Predictions of a model fitted to DFT for known or invented materials (not calculations):

When Sr3Ni4Sn4 [I-43m] is calculated with ML-r2SCAN, the largest local moment is 0.30 Bohr magnetons.
We ran ML-r2SCAN on ZnGa2SeS3 [P1] and found that its CB1–CB2 separation is 0.7 eV.